Estimated by a model fitted to DFT

| compound | space group | system | method | remark | result |
|---|---|---|---|---|---|
| wurtzite GaN | P63mc | Mg on Ga's site next to a vacancy of Ga | ML-predicted HSE06 | shallow levels aren't counted | -1/-2 thermodynamic level below the CBM 1.44 eV |
| 3C-SiC | - | Re_Si bound to a nearest-neighbour Si vacancy carrying total charge 0 | ML-predicted r2SCAN | - | activation energy for migration 4.75 eV |
| AlAs | F-43m | Sb interstitial [+3], zinc-blende | ML-estimated r2SCAN | - | migration barrier 1.67 eV |
| beta-Si3N4 | P63/m | nearest-neighbour configuration of Be on the Si sublattice and one C atom in place of a host Si atom | ML-predicted HSE06 | shallow levels aren't counted | transition level below conduction band (-2/-4) 0.71 eV |
| w-AlN | - | nearest-neighbour configuration of Sn substituting for Al and substitutional Sr on the Al site | surrogate HSE06 | - | binding energy for all-neutral constituents 4.04 eV |
| fluorite-type NiSi2 | - | Ge_Ni–V_Ni pair | ML-predicted r2SCAN | - | energy barrier for diffusion (excluding formation) 3.2 eV |
| monoclinic HfO2 | - | complex of one Cu atom in an interstitial position and interstitial O at nearest-neighbour separation | surrogate HSE06 | - | binding energy, neutral complex from neutral partners 3.91 eV |
| rhombohedral LaAlO3 | - | In in place of one La atom paired with a Si_Al substitution | ML-HSE06 | shallow levels aren't counted | transition level above valence band (+2/+1) 0.02 eV |